Estimates, from a fitted model

For each compound: ML-estimated polycrystalline shear modulus [GPa]; ML-estimated volume per atom [Å³ per atom]
Mn0.971Ni0.029 = 73, 12.4
Mn0.5Fe0.5 = 80, 12.0
TiMn = 61, 14.0
Mg2C = 90, 13.5
Ni4Sb1.9Sn10.1 (Im-3) = 38, 22
Cs3NiF5 = 13, 22
HgBa2Cu0.3Rh0.7O4.07 = 31, 17.7
VCr = 70, 12.6
O0.8Pt6.32W0.528Zn0.352 = 72, 14.5
CaFe4O7 (P63/m) = 58, 11.5
HoHf = 34, 27
Tm2Al14Mn9Pd2 = 75, 15.2
La2Pt2O7 = 68, 13.2
Al6P = 40, 18.2
AlAgP2Se6 (R3) = 16, 24
NaFeGe3O8 = 38, 12.5
CsHg2Cl5 = 7.2, 30
Sm0.25La4.75Ge3 = 28, 30
Rb15Sb3Fe2O15 = 13, 22
Nd0.9Sm0.1O = 67, 16.3
Mo0.53Pd3.47 = 68, 14.6
LiYH4 = 45, 9.4
RbYH4 = 16, 16.7
CuI2 (P-3m1) = 9, 32
Mn3Ga2(SiO4)3 = 80, 10.2
GeMoO5 = 37, 13.4
Ti3Si0.13Ge0.87C2 = 130, 12.2
Ni0.95Pt0.05 = 80, 11.2
AlCr2P = 80, 13.3
AgTm(WO4)2 (I41/a) = 36, 12.7
Sb0.8As0.2 = 23, 28
LiCr1.26Co0.74O4 = 42, 10.8